{"formula": "ZrMnAl5", "sg": "P4/mmm", "xc": "ML-r2SCAN", "predicted band gap [eV]": 0.00}
{"formula": "RaPdF6", "sg": "R-3", "xc": "ML-r2SCAN", "predicted band gap [eV]": 2.69}